Fr$_2$SeO$_3$ (P$\bar{3}$m1) by ML-r2SCAN+rVV10 → estimated band gap including spin-orbit coupling 4.38 eV
Ba$_2$CuWO$_6$ (I4/m) by ML-HSE06 → estimated band gap including spin-orbit coupling 3.47 eV
Pa$_2$SnSe$_3$ (Immm) by ML-r2SCAN+rVV10 → estimated band gap including spin-orbit coupling 0.00 eV
Bi$_2$ZnNiO$_6$ (P2$_1$/c) by ML-r²SCAN → estimated band gap including spin-orbit coupling 0.38 eV
Sr3Co4Ni3Sn9Ir5 (Cmmm) by ML-r²SCAN → estimated band gap including spin-orbit coupling 0.00 eV
RhCu3Sb2 (Ibam) by ML-r²SCAN → estimated band gap including spin-orbit coupling 0.00 eV
Cd$_2$GeO$_4$ (cadmium orthogermanate) (Pbca) by ML-HSE06 → estimated band gap including spin-orbit coupling 2.77 eV
Ca$_4$Ni$_3$Bi$_8$ (P$\bar{4}$m2) by ML-r2SCAN+rVV10 → estimated band gap including spin-orbit coupling 0.00 eV
Al$_5$Pd$_{25}$Pt$_6$N$_4$ (Pbam) by ML-r²SCAN → estimated band gap including spin-orbit coupling 0.00 eV
Sc$_4$Sb$_3$Se (R$\bar{3}$m) by ML-HSE06 → estimated band gap including spin-orbit coupling 0.00 eV
V5Mo5Pt8Rh2 (Fmmm) by ML-r²SCAN → estimated band gap including spin-orbit coupling 0.00 eV
Rb2SnICl5 (I4mm) by ML-r2SCAN+rVV10 → estimated band gap including spin-orbit coupling 1.52 eV